Neural-network predictions for known or invented materials (not calculations).

ML-HSE06 run on C15H18INO (space group P-1), (101) surface, from the bulk band edges finished: ionisation energy = 5.8 eV
ML-r2SCAN+rVV10 run on Ba5Sb8S17 (space group C2/c, #15), (001) facet, from the bulk band edges finished: ionisation energy = 5.2 eV
ML-r2SCAN run on strontium cyanate (space group R3c, #161), (11-20) facet, from the bulk band edges finished: ionisation energy = 5.4 eV
ML-r2SCAN run on KZn2Po2 (space group P21/c), (101) surface, from the bulk band edges finished: ionisation energy = 4.1 eV
ML-r2SCAN run on Mg2ZrTiN4 (space group P2/m), (101) surface, from the bulk band edges finished: ionisation energy = 4.1 eV
ML-HSE06 run on LaYMgO4 (space group C2/m, #12), (31-2) facet, from the bulk band edges finished: ionisation energy = 6.3 eV
ML-r2SCAN+U run on Sr4CoHfO8 (space group Cmmm, #65), (010) facet, from the bulk band edges finished: ionisation energy = 4.0 eV
ML-r2SCAN+rVV10 run on Sr2SiS4 (space group Pnma, #62), (100) facet, from the bulk band edges finished: ionisation energy = 5.9 eV